Ag$_2$Zr$_2$O$_5$ (space group Ima2, #46), (010) slab
functional: ML-DFT-r2SCAN
surface energy γ: 0.94 J/m^2